Estimates for ideal, clean interfaces

We ran ML-estimated r2SCAN+rVV10 on the Pbam PbZrO3(100)/F-43m TiPtGe(110) interface and found that its ideal work of separation is 1.45 J/m^2.

When the Pm-3m SrMg(110)/Pm-3m YbIn(110) interface is calculated with ML-estimated r2SCAN+rVV10, the ideal work of separation is 1.35 J/m^2.

We ran ML-estimated r2SCAN+rVV10 on the Pm-3m LaMg(110)/I4/mmm NbPd3(001) interface and found that its ideal work of separation is 2.92 J/m^2.

When the C2/m Pt3Si(11-1)/R-3m Bi2Se3(0001) interface is calculated with ML-estimated r2SCAN+rVV10 (remark: this method failed a lab check: work of separation), the ideal work of separation is 0.87 J/m^2.